Output of a DFT surrogate:

amorphous Si₀.₅₆La₀.₄₄O₁.₀₀₄N₀.₅₁₇; an ML model of a learned potential; specific mass 4.6 g/cm^3
monoclinic Mg(ClO₄)₂·4H₂O (C2/m); ML-r2SCAN+rVV10; E_form -0.9 eV/atom
Pd4Sn3 (I4/mmm), (001) surface; ML-DFT (r2SCAN); electron work function 4.4 eV
monoclinic KNa₄Tl₃Bi₂Br₁₆ (Cm), neutral Br vacancy (V_Br), Br-rich; ML-r2SCAN+rVV10; ΔE_f 1.5 eV
monolayer ZrSe2 on Tl(0001); ML-r2SCAN+rVV10 with HSE06 band edges (remark: this method failed a lab check); electron injection barrier 0.2 eV
orthorhombic Sr₂YMnS₅ (Cmc2₁); ML-hybrid DFT (HSE06); estimated bandgap energy 0.5 eV
interface of β-AlₓIn₁₋ₓGaO₃ (x = 0.5) with β-(AlₓGa₁₋ₓ)₂O₃ (x = 0.125), strained to β-Al₁.₂₅Ga₀.₇₅O₃ (010); an ML model of a dielectric-dependent hybrid with spin–orbit coupling (remark: this method failed a lab check); ΔE_v (β-Al₀.₅In₀.₅GaO₃ relative to β-Al₀.₂₅Ga₁.₇₅O₃) 0.3 eV
interface between GdSi and diamond (110); ML-r2SCAN with HSE06 band edges (remark: this method failed a lab check; 4f levels left out); electron injection barrier 4.2 eV